Rough figures, taken from calculations and perturbed at random

{"formula": "monoclinic ZrO2", "sg": "P21/c", "case": "Hf-Hf pair (Hf_Zr–Hf_Zr)", "xc": "approximate HSE06 hybrid DFT", "complex binding energy (neutral pair from neutral constituents, energy released on pairing) [eV]": -0.03}
{"formula": "Si", "case": "Ge-Ge pair (Ge_Si–Ge_Si)", "xc": "approximate HSE06 hybrid DFT", "complex binding energy ((Ge_Si-Ge_Si)^0 from Ge_Si^0 + Ge_Si^0, energy released on pairing) [eV]": -0.4}
{"formula": "AlN", "case": "vacancy-Ca pair (V_N–Ca_Al)", "xc": "approximate HSE06 hybrid DFT", "complex binding energy ((Ca_Al-V_N)^-1 from Ca_Al^-1 + V_N^0, energy released on pairing) [eV]": 1.56}
{"formula": "GaN", "case": "N-P pair (N_i–P_N)", "xc": "approximate HSE06 hybrid DFT", "complex binding energy (neutral pair from neutral constituents, energy released on pairing) [eV]": 0.45}
{"formula": "beta-Ga2O3", "sg": "C2/m", "case": "F on O's site next to In on Ga's site", "xc": "approximate HSE06 hybrid DFT", "complex binding energy (EF = Ev + Eg/2, energy released on pairing) [eV]": 0.36}
{"formula": "monoclinic HfO2", "sg": "P21/c", "case": "N-Si pair (N_i–Si_Hf)", "xc": "approximate HSE06 hybrid DFT", "remark": "N_i can rearrange into a lower defect", "complex binding energy ((Si_Hf-N_i)^+2 from Si_Hf^0 + N_i^+2, energy released on pairing) [eV]": 2.38}
{"formula": "ordered Hf0.5Zr0.5O2", "sg": "Pc", "case": "H-Si pair (H_i–Si_Hf), an ordered alloy", "xc": "approximate HSE06 hybrid DFT", "complex binding energy (neutral pair from neutral constituents, energy released on pairing) [eV]": 1.46}
{"formula": "theta-Al2O3", "case": "vacancy-Hf pair (V_Al–Hf_Al)", "xc": "approximate HSE06 hybrid DFT", "complex binding energy ((Hf_Al-V_Al)^+1 from Hf_Al^+1 + V_Al^0, energy released on pairing) [eV]": 0.24}
{"formula": "sinoite (Si2N2O)", "case": "oxygen divacancy (V_O–V_O)", "xc": "approximate HSE06 hybrid DFT", "remark": "v_O–v_O(+4) may not be converged", "complex binding energy ((V_O-V_O)^+4 from V_O^+2 + V_O^+2, energy released on pairing) [eV]": -1.51}
{"formula": "4H-SiC", "case": "N-N pair (N_i–N_C)", "xc": "approximate HSE06 hybrid DFT", "remark": "N_i can rearrange into a lower defect", "complex binding energy (p-type limit, EF = Ev, energy released on pairing) [eV]": -0.78}
{"formula": "ZnO", "case": "Cu-Cl pair (Cu_Zn–Cl_O)", "xc": "approximate HSE06 hybrid DFT", "complex binding energy ((Cl_O-Cu_Zn)^+1 from Cl_O^+1 + Cu_Zn^0, energy released on pairing) [eV]": 0.1}
{"formula": "C", "sg": "Fd-3m", "case": "Mg on C's site next to S on C's site", "xc": "approximate HSE06 hybrid DFT", "complex binding energy ((Mg_C-S_C)^-2 from Mg_C^-2 + S_C^0, energy released on pairing) [eV]": 2}
{"formula": "alpha-quartz SiO2", "sg": "P3221", "case": "C on Si's site next to interstitial O", "xc": "approximate HSE06 hybrid DFT", "complex binding energy (neutral pair from neutral constituents, energy released on pairing) [eV]": 1.45}
{"formula": "rhombohedral LaAlO3", "case": "vacancy-Si pair (V_Al–Si_Al)", "xc": "approximate HSE06 hybrid DFT", "remark": "the host may rearrange around Si_Al–v_Al(+2); the host may rearrange around v_Al(+1)", "complex binding energy ((Si_Al-V_Al)^+2 from Si_Al^+1 + V_Al^+1, energy released on pairing) [eV]": 0.43}
{"formula": "InGaZnO4", "sg": "P2/m", "case": "F-F pair (F_O–F_O), an ordered alloy", "xc": "approximate HSE06 hybrid DFT", "complex binding energy (p-type limit, EF = Ev, energy released on pairing) [eV]": -0.08}
{"formula": "cassiterite (SnO2)", "case": "Ta-Al pair (Ta_Sn–Al_Sn)", "xc": "approximate HSE06 hybrid DFT", "complex binding energy (n-type limit, EF = Ec, energy released on pairing) [eV]": 0.51}
{"formula": "diamond-cubic Ge", "sg": "Fd-3m", "case": "N on Ge's site next to interstitial H", "xc": "approximate HSE06 hybrid DFT", "complex binding energy (EF = Ev + Eg/2, energy released on pairing) [eV]": 2.1}
{"formula": "h-BN", "sg": "P63/mmc", "case": "N on B's site next to O on N's site", "xc": "approximate HSE06 hybrid DFT", "remark": "the host may rearrange around N_B(-1)", "complex binding energy ((N_B-O_N)^-1 from N_B^-1 + O_N^0, energy released on pairing) [eV]": 4.88}
{"formula": "β-Si3N4", "case": "O-Ge pair (O_N–Ge_Si)", "xc": "approximate HSE06 hybrid DFT", "complex binding energy (p-type limit, EF = Ev, energy released on pairing) [eV]": 0}
{"formula": "ZrSiO4", "sg": "I41/amd", "case": "La-La pair (La_Zr–La_Zr)", "xc": "approximate HSE06 hybrid DFT", "complex binding energy (EF = Ev + Eg/2, energy released on pairing) [eV]": -0.25}
{"formula": "CdTe", "case": "H-vacancy pair (H_i–V_Te)", "xc": "approximate HSE06 hybrid DFT", "complex binding energy ((V_Te-H_i)^+1 from V_Te^0 + H_i^+1, energy released on pairing) [eV]": 1.31}
{"formula": "hexagonal La2O3", "case": "vacancy-Sr pair (V_O–Sr_La)", "xc": "approximate HSE06 hybrid DFT", "complex binding energy ((Sr_La-V_O)^+1 from Sr_La^-1 + V_O^+2, energy released on pairing) [eV]": 0.45}
{"formula": "rutile TiO2", "sg": "P42/mnm", "case": "Ga-Al pair (Ga_Ti–Al_Ti)", "xc": "approximate HSE06 hybrid DFT", "remark": "sensitive to the host's soft mode", "complex binding energy (EF = Ev + Eg/2, energy released on pairing) [eV]": 0.38}
{"formula": "alpha-SnO", "case": "Na-In pair (Na_Sn–In_Sn)", "xc": "approximate HSE06 hybrid DFT", "complex binding energy ((In_Sn-Na_Sn)^0 from In_Sn^-1 + Na_Sn^-1 + 2 h⁺, energy released on pairing) [eV]": -0.04}